{"compound": "monoclinic FeInKCsO4", "space_group": "C2, monoclinic", "system": "at a temperature of 300 K", "method": "ML-DFT-r2SCAN", "isotopically pure lattice thermal conductivity [W/(m K)]": 1.4}
{"compound": "HoCd", "space_group": "Pm-3m", "method": "ML-DFT-r2SCAN", "remark": "4f levels left out", "predicted band gap [eV]": 0.0}